# Learned estimates of DFT results for real and hypothetical materials

ML-r2SCAN run on Hf3RhB5 (Cmcm) finished: interband part of Im ε(ω) at a photon energy of 1.5 eV = 24
ML-r2SCAN run on Ca7MoOs7W3 (I-4m2) finished: interband part of Im ε(ω) at a photon energy of 1.5 eV = 19
ML-r²SCAN+rVV10 run on NaCl-type TmPo finished: interband part of Im ε(ω) at a photon energy of 1.5 eV = 4.5
ML-r2SCAN run on Al5Ni6Ta (Immm, No. 71) finished: interband part of Im ε(ω) at a photon energy of 1.5 eV = 19
ML-r2SCAN run on Y6BO5 (C2/m, No. 12) finished: interband part of Im ε(ω) at a photon energy of 1.5 eV = 4.1
ML-r2SCAN run on GaZnBa2Sr (Imm2, No. 44) finished: interband part of Im ε(ω) at a photon energy of 1.5 eV = 17
ML-r2SCAN run on SnIn3Ca3B2 (Pmmn, No. 59) finished: interband part of Im ε(ω) at a photon energy of 1.5 eV = 27
ML-r2SCAN run on Pd2Ru8O (C2/m, No. 12) finished: interband part of Im ε(ω) at a photon energy of 1.5 eV = 58
ML-r2SCAN run on LaYGaSi4Pt3 (C2/m, No. 12) finished: interband part of Im ε(ω) at a photon energy of 1.5 eV = 18
ML-r2SCAN run on BaMn2Ta (R-3m) finished: interband part of Im ε(ω) at a photon energy of 1.5 eV = 21
ML-r2SCAN run on CuRh6Nb (R-3m, No. 166) finished: interband part of Im ε(ω) at a photon energy of 1.5 eV = 49
ML-r2SCAN run on Pd5Ti4 (Cmcm, No. 63) finished: interband part of Im ε(ω) at a photon energy of 1.5 eV = 23
ML-r2SCAN run on MnPu2Br (P63/mmc, No. 194) finished: interband part of Im ε(ω) at a photon energy of 1.5 eV = 21
ML-r2SCAN run on Cu2Ni2GePd2Au2 (I-43m) finished: interband part of Im ε(ω) at a photon energy of 1.5 eV = 24
ML-r2SCAN run on Zr2AgZn (Amm2) finished: interband part of Im ε(ω) at a photon energy of 1.5 eV = 21
ML-r²SCAN+rVV10 run on Bi5AlNb3 (P6/mmm, No. 191) finished: interband part of Im ε(ω) at a photon energy of 1.5 eV = 24
ML-r2SCAN run on CuPd5Si3 (P-6m2, No. 187) finished: interband part of Im ε(ω) at a photon energy of 1.5 eV = 17
ML-r2SCAN run on RuMgY2Sb (P4/mmm, No. 123) finished: interband part of Im ε(ω) at a photon energy of 1.5 eV = 16
ML-r2SCAN run on Pd12ZnSb3 (P4/mmm) finished: interband part of Im ε(ω) at a photon energy of 1.5 eV = 47
ML-r2SCAN run on Sn6CdZnY3Ca3 (Immm, No. 71) finished: interband part of Im ε(ω) at a photon energy of 1.5 eV = 19
ML-r2SCAN run on Sn4VHf (I4/mcm, No. 140) finished: interband part of Im ε(ω) at a photon energy of 1.5 eV = 30
ML-r2SCAN run on Al2La (Imma, No. 74) finished: interband part of Im ε(ω) at a photon energy of 1.5 eV = 29
ML-r2SCAN run on P4InGa (Cmcm, No. 63) finished: interband part of Im ε(ω) at a photon energy of 1.5 eV = 7
ML-r2SCAN run on AuPt14Ir2GaBa3 (Cm, No. 8) finished: interband part of Im ε(ω) at a photon energy of 1.5 eV = 32
ML-r2SCAN run on W2RhMo10Sn2Mg8 (P1, No. 1) finished: interband part of Im ε(ω) at a photon energy of 1.5 eV = 33
ML-r2SCAN run on GaNi2Sc2 (P4/mbm, No. 127) finished: interband part of Im ε(ω) at a photon energy of 1.5 eV = 23
ML-r2SCAN run on V4P2N (Pbam) finished: interband part of Im ε(ω) at a photon energy of 1.5 eV = 33
ML-r2SCAN run on CaLa3Sn2P12Pt12 (P-6m2, No. 187) finished: interband part of Im ε(ω) at a photon energy of 1.5 eV = 16
ML-r2SCAN run on CrTa (Pm-3m, No. 221) finished: interband part of Im ε(ω) at a photon energy of 1.5 eV = 14
ML-r²SCAN+rVV10 run on Sc7As3N2 (Cmmm, No. 65) finished: interband part of Im ε(ω) at a photon energy of 1.5 eV = 12
ML-r2SCAN run on MgScGa3SbPd4 (P3m1, No. 156) finished: interband part of Im ε(ω) at a photon energy of 1.5 eV = 19
ML-r2SCAN run on RhIn40Zn7Y16 (Pm, No. 6) finished: interband part of Im ε(ω) at a photon energy of 1.5 eV = 38